Approximate values: calculated results with some random noise added.

Question: For Sb_Ge or Sb_Si at the interface between Si and the Si0.75Ge0.25(001) substrate (1.66×10¹⁴ atoms/cm²) (remark: the alloy is an ordered stand-in), what is the energy of the impurity replacing Ge in the third atomic layer of Si0.75Ge0.25 with respect to the main interface site in approximate r²SCAN? Answer: about 0.01 eV.
Checked the approximate r²SCAN E_rel (Si site, Si0.5Ge0.5 atomic layer 2, main interface site = 0) for the Si0.5Ge0.5/Si(111) heterostructure with an interfacial Ge or Si atom replaced by Tl (1.95×10¹⁴ atoms/cm²) (remark: the alloy is an ordered stand-in) and got 0.00 eV.
Applied to the C-on-As substitutional defect at the interface of In0.5Al0.5As on (001)-oriented In0.5Ga0.5As (1.44×10¹⁴ atoms/cm²), approximate HSE gives the relative energy when substituting for As in the first In0.5Ga0.5As atomic layer (main interface site = 0) as about 0.1 eV.
The approximate r²SCAN functional places the E_rel (In site, In0.25Ga0.75N atomic layer 2, main interface site = 0) for interfacial Zn occupying Ga or In lattice sites in the In0.25Ga0.75N/GaN(0001) heterostructure (2.85×10¹⁴ atoms/cm²) at 0.01 eV.
Here the energy for Si-site substitution in the sixth atomic plane of Si with respect to the main interfacial site for the Si0.75Ge0.25/Si(001) heterostructure with an interfacial Ge or Si atom replaced by Sn (1.69×10¹⁴ atoms/cm²) (remark: the alloy is an ordered stand-in) is given by approximate r²SCAN as about 0.0 eV.
We consider the Si0.75Ge0.25/Si(110) heterostructure with an interfacial Ge or Si atom replaced by Al (1.19×10¹⁴ atoms/cm²) (remark: the alloy is an ordered stand-in), for which the approximate HSE energy with respect to the main interfacial site when replacing Si in the silicon interior is 0.11 eV.
Approximate r²SCAN predicts the total energy with the impurity replacing Si in the first atomic layer of Si minus that with it at the main interface site for the Si0.75Ge0.25/Si(110) heterostructure with an interfacial Ge or Si atom replaced by Sb (1.19×10¹⁴ atoms/cm²) (remark: the alloy is an ordered stand-in) to be about -0.05 eV.
